# A fitted model's guesses for real and hypothetical materials

Calculations on the (110) surface of YMn7Co16Al8 (space group I4mm) with an ML model of the study of adsorption in HSE06+D4 (starting from r2SCAN's structures) yield an energy change on hydrogen adsorption using the HSE06 hybrid functional with Grimme's D4 dispersion of -1.2 eV.